Values estimated by a neural network for real and hypothetical materials (not simulated directly)

* Ni(111) on In2O3(0001) (corundum structure): ML-r2SCAN+rVV10 with HSE06 band edges barrier height ΦBn -0.13 eV
* Ga(010) on HfO2(210) (polar orthorhombic hafnia structure): ML-r2SCAN+rVV10 with HSE06 band edges barrier height ΦBn 2.37 eV